Estimated by a model fitted to DFT

C40 TaGe2(10-11) on hexagonal WC(10-10) was studied in ML-predicted r2SCAN+rVV10, where its work of separation equals 2.94 J/m².